## non-crystalline Al0.59Si0.21Y0.2O1.6
ML-r2SCAN results
remark: a learned potential made the glass
formation energy: -3.23 eV/atom

## amorphous Si16Ge3Te42Se39
ML-r²SCAN+D3 results
remark: a learned potential made the glass
formation energy: -0.12 eV/atom

## non-crystalline Mg0.54Si0.41Al0.05O1.44
ML-r2SCAN results
remark: a learned potential made the glass
formation energy: -2.94 eV/atom

## non-crystalline Se0.58Si0.32Sb0.1
ML-r²SCAN+D3 results
remark: a learned potential made the glass
formation energy: -0.30 eV/atom

## non-crystalline S0.73Sb0.16Ge0.11
ML-r²SCAN+D3 results
remark: a learned potential made the glass
formation energy: -0.13 eV/atom

## non-crystalline Se0.67As0.26Ga0.07
ML-r²SCAN+D3 results
remark: a learned potential made the glass
formation energy: -0.09 eV/atom

## non-crystalline silicon tantalum oxynitride (Si0.72Ta0.28O1.72N0.28)
ML-r2SCAN results
remark: a learned potential made the glass
formation energy: -2.59 eV/atom

## non-crystalline Se0.45Si0.25Ga0.23Sb0.07
ML-r²SCAN+D3 results
remark: a learned potential made the glass
formation energy: -0.31 eV/atom

## amorphous Se75Sc11Al9Ta5 oxide
ML-r2SCAN results
remark: a learned potential made the glass
formation energy: -1.88 eV/atom

## amorphous Si37Ga7Se56
ML-r²SCAN+D3 results
remark: a learned potential made the glass
formation energy: -0.34 eV/atom

## non-crystalline Ge0.53S0.26Si0.12Se0.09
ML-r²SCAN+D3 results
remark: a learned potential made the glass
formation energy: -0.12 eV/atom

## amorphous Al62Mg24Ta14 oxide
ML-r2SCAN results
remark: a learned potential made the glass
formation energy: -3.05 eV/atom

## non-crystalline silicon aluminum oxynitride (Si0.83Al0.17O1.299N0.41)
ML-r2SCAN results
remark: a learned potential made the glass
formation energy: -2.41 eV/atom

## non-crystalline Al0.53Si0.38La0.09O1.69
ML-r2SCAN results
remark: a learned potential made the glass
formation energy: -3.10 eV/atom

## non-crystalline Si0.38Sc0.27Al0.24Ti0.11O1.75
ML-r2SCAN results
remark: a learned potential made the glass
formation energy: -3.18 eV/atom

## non-crystalline Se0.39Te0.37Ge0.24
ML-r²SCAN+D3 results
remark: a learned potential made the glass
formation energy: -0.05 eV/atom

## non-crystalline Si0.56Y0.24Al0.2O1.78
ML-r2SCAN results
remark: a learned potential made the glass
formation energy: -3.17 eV/atom

## non-crystalline silicon aluminum oxynitride (Si0.66Al0.34O0.934N0.597)
ML-r2SCAN results
remark: a learned potential made the glass
formation energy: -2.17 eV/atom

## non-crystalline silicon tantalum oxynitride (Si0.76Ta0.24O1.76N0.24)
ML-r2SCAN results
remark: a learned potential made the glass
formation energy: -2.64 eV/atom

## non-crystalline aluminum silicon scandium tantalum oxynitride (Al0.45Si0.36Sc0.13Ta0.06O1.468N0.181)
ML-r2SCAN results
remark: a learned potential made the glass
formation energy: -2.87 eV/atom

## amorphous As81Ta19 oxynitride with 11% N
ML-r2SCAN results
remark: a learned potential made the glass
formation energy: -1.92 eV/atom

## non-crystalline Ti0.53In0.34Si0.13O1.83
ML-r2SCAN results
remark: a learned potential made the glass
formation energy: -2.68 eV/atom

## non-crystalline Ga0.42Te0.3Se0.28
ML-r²SCAN+D3 results
remark: a learned potential made the glass
formation energy: -0.42 eV/atom

## amorphous Si53Al40Ti7 oxynitride with 37% N
ML-r2SCAN results
remark: a learned potential made the glass
formation energy: -2.25 eV/atom